Li3Tl2Cd3Br11 [C2/m], (001) surface | ML-r2SCAN+rVV10 | surface energy: 0.19 J m⁻²
ordered Ag2ZnGa0.875Al0.125F7 [C2/m] | ML-HSE06 | predicted energy gap: 3.47 eV
Sr3CeS6 [I-42m] | ML-r2SCAN | r2SCAN-calculated ε_inf: 6.37
Co13Si3 [Pm-3m], (110) surface plane | ML-RPBE | E_ads(O) from RPBE: -0.21 eV
AlInZrS3 [Cmcm] | ML-r2SCAN | predicted energy gap: 0.00 eV
TeS [C2] | ML-r2SCAN+rVV10 | shear modulus μ: 10.7 GPa
ordered Hf0.25Zr0.75O2 [I-42m], Cd at an interstitial site | an ML model of the study of a defect (r2SCAN, against HSE06's band edges, with one trapped carrier's self-interaction removed) (remark: further charges may be stable) | defect formation energy (DFE) with E_F at the center of the band gap, under defect-favoring growth conditions: 3.81 eV
Ge5RuO12 [Cmmm] | ML-r2SCAN | shear modulus μ: 138 GPa
orthorhombic perovskite-type YAlO3(010)/In(101) interface | ML-r2SCAN+rVV10 with HSE06 band edges | E_c − E_F at the interface: 3.52 eV
glassy Ge21Te67Se12 (at.%) | ML-r2SCAN+D3 (remark: a learned potential made the glass) | formation energy: 0.04 eV per atom
NiMnF4 [I41md], Mn vacancy migration, ion charge: 2, path: the easiest | ML-HSE06 on a learned potential's paths | diffusion barrier: 0.94 eV
Li2ZrMoO6 [R3], at 300 K | ML-r2SCAN | lattice contribution to thermal conductivity in the isotopically pure limit: 3.7 W m⁻¹ K⁻¹
Ag42Sn3Pd3Pt3Au [P-3m1], (0001) surface | ML-PBEsol | WF: 4.61 eV
amorphous Ag65Ga28Si7 oxide | ML-r2SCAN+rVV10 (remark: a learned potential made the glass) | material density: 6.43 g/cc
Sr4PbSe5 [I4/m] | ML-r2SCAN+rVV10 | predicted energy gap: 2.49 eV
Ca3Al2Sb4 [Pnnm] | ML-r2SCAN+rVV10 | CBM effective mass: 0.31 m_0
H-terminated diamond(001)–HfGa2 interface | ML-r2SCAN with HSE06 band edges (remark: this method failed a lab check) | E_c − E_F at the interface: 4.91 eV
Cu(110)–1L-WSSe (S side down) interface | ML-r2SCAN+rVV10 with HSE06 band edges (remark: this method failed a lab check) | E_c − E_F at the interface: 0.42 eV
SrTiO3 [Pm-3m], H at an interstitial site | an ML model of the study of a defect (r2SCAN, against HSE06's band edges) (remark: further charges may be stable) | defect formation energy (DFE) with E_F at the center of the band gap, under defect-favoring growth conditions: 0.45 eV
BeSn2Si3As2 [I-42m], temperature: 300 | ML-r2SCAN | average LTC at 300 K excluding isotope scattering, from r2SCAN Boltzmann transport calculations: 55 W m⁻¹ K⁻¹
ordered SbTe2Se1.5S4.5 [C2/m] | ML-vdW-DF-cx | predicted energy gap: 0.37 eV
IrMnTe4 bilayer | ML-r2SCAN+rVV10 (remark: this method failed a lab check) | ideal work of separation: 0.539 J m⁻²
Zn2AlSbSe2 [Pm] | ML-r2SCAN | high-frequency relative permittivity: 7.65
CaSrZnF6 [P-31c] | ML-HSE06 | predicted energy gap: 7.81 eV